Machine-learning estimates, not calculations

| formula | theory | remark | W_sep [J/m^2] |
|---|---|---|---|
| cubic Sc4C3 (100)/orthorhombic Ag2BaSnS4 (001) | surrogate r2SCAN+rVV10 | - | 2.4 |
| interface between Hf (0001) and TiSi (210) | surrogate r2SCAN+rVV10 | this method has passed no lab check, and failed one on pairs that react | 3.5 |
| bcc W (100)/orthorhombic RbO (011) | surrogate r2SCAN+rVV10 | this method failed a lab check: work of separation | 0.5 |
| cubic NiAl (110)/trigonal Ti3O (10-11) | surrogate r2SCAN+rVV10 | - | 3.3 |
| tetragonal Cu2ZnSiTe4 (001)/rhombohedral CuGaO2 (01-12) | surrogate r2SCAN+rVV10 | - | 0.6 |
| CsCl-type HoHg (111)/cubic Li2S (111) | surrogate r2SCAN+rVV10 | this method failed a lab check: work of separation | 0.9 |
| tetragonal NbP (001)/tetragonal PdHg (101) | surrogate r2SCAN+rVV10 | - | 3.3 |
| tetragonal Nb5Te4 (110)/tetragonal NbPd3 (101) | surrogate r2SCAN+rVV10 | - | 2.4 |
| interface between Mg (0001) and PbF2 (111) | surrogate r2SCAN+rVV10 | this method failed a lab check: a work of adhesion's change between two substrates | 0.7 |
| tetragonal SnO (001)/cubic TiPtGe (100) | surrogate r2SCAN+rVV10 | - | 1.2 |
| Fm-3m TiC(100) on P21/m HfTe3(001) | surrogate r2SCAN+rVV10 | - | 0.7 |
| A15 Cr3Si (100)/fcc Pd (100) | surrogate r2SCAN+rVV10 | - | 4.6 |
| β′-TaRu (101)/tetragonal Ti5Se4 (110) | surrogate r2SCAN+rVV10 | - | 2 |
| orthorhombic CrB (010)/CaCu5-type YCo5 (10-10) | surrogate r2SCAN+rVV10 | - | 4.7 |
| rhombohedral Sb (0001)/rhombohedral Ge4As2Te7 (0001) | surrogate r2SCAN+rVV10 | this method failed a lab check: work of separation | 0.4 |
| MoSi2-type TaNi2 (110)/rhombohedral SbI3 (0001) | surrogate r2SCAN+rVV10 | this method failed a lab check: work of separation | 1 |
| interface between Cu3Au (111) and C-terminated WC (0001) | surrogate r2SCAN+rVV10 | this method has passed no lab check, and failed one on pairs that react | 3.8 |
| cubic Ir (111)/fcc Cu (100) | surrogate r2SCAN+rVV10 | - | 4.2 |
| kagome CoSn (0001)/cubic HfRu (110) | surrogate r2SCAN+rVV10 | - | 4.4 |
| hexagonal GaN (10-10)/α-CdP2 (010) | surrogate r2SCAN+rVV10 | - | 0.9 |
| hexagonal Zr5Si3 (10-10)/tetragonal Ga2Te5 (101) | surrogate r2SCAN+rVV10 | this method failed a lab check: work of separation | 2.6 |
| cubic FeRh (110)/tetragonal CdGeAs2 (101) | surrogate r2SCAN+rVV10 | this method failed a lab check: work of separation | 1.7 |
| rhombohedral GeTe (11-20)/rhombohedral RbDyO2 (10-14) | surrogate r2SCAN+rVV10 | - | 0.5 |
| R-3m CuGaO2(01-12) on Immm Na2PtO2(001) | surrogate r2SCAN+rVV10 | - | 0.8 |
| tetragonal Ta4N5 (001)/cubic TmAu (110) | surrogate r2SCAN+rVV10 | - | 2.6 |
| antiperovskite Na3OCl (110)/monoclinic Cu2GeSe3 (010) | surrogate r2SCAN+rVV10 | - | 0.8 |
| Pm-3m Sc3InN(111) on Fm-3m LaTe(100) | surrogate r2SCAN+rVV10 | - | 1.4 |
| cubic ThN (111)/trigonal AlPO4 (0001) | surrogate r2SCAN+rVV10 | this method failed a lab check: work of separation | 2.5 |
| tetragonal Cu2HgSiTe4 (001)/stannite Cu2CdGeTe4 (001) | surrogate r2SCAN+rVV10 | - | 0.6 |
| interface between Cd (0001) and Mo-terminated MoB2 (0001) | surrogate r2SCAN+rVV10 | this method has passed no lab check, and failed one on pairs that react | 2.9 |
| interface between Rh (111) and OsB2 (210) | surrogate r2SCAN+rVV10 | this method has passed no lab check, and failed one on pairs that react | 4.1 |
| rhombohedral PtTe (0001)/hexagonal TiSe (10-10) | surrogate r2SCAN+rVV10 | - | 0.5 |